According to ML-r²SCAN, Ca4TeSeN4 (P4mm) has an ionic dielectric constant of 9.9.
According to ML-r²SCAN, Cr2 O4 Zr1 (I41/a, tetragonal) has an ionic dielectric constant of 15.3.
According to ML-r2SCAN+U and HSE06, F6 Sr1 W1 (R-3, rhombohedral) has an ionic dielectric constant of 3.13.
According to ML-r2SCAN and r2SCAN+rVV10, Cs1 Na1 Te1 (P4/nmm, tetragonal) has an ionic dielectric constant of 3.40.
At the ML-r2SCAN and r2SCAN+rVV10 level, Al2HgH6C7N14 (I4/mmm, tetragonal) shows an ionic dielectric constant of 1.79.
According to ML-r²SCAN, Ba2 O6 Te1 Zn1 (Fm-3m, cubic) has an ionic dielectric constant of 12.6.
At the ML-r2SCAN and HSE06 level, Cr1 Gd3 O6 (Cmc21, orthorhombic) shows an ionic dielectric constant of 10.9.
According to ML-r²SCAN, Fe1 O4 Ta1 (Cmmm, orthorhombic) has an ionic dielectric constant of 58.